formula, space group, method, effective mass of electrons [m₀]
C14H15FN2O2S, #2, ML-r2SCAN+rVV10, 7
Hf1 P2 Se7, #70, ML-r2SCAN+rVV10, 1.1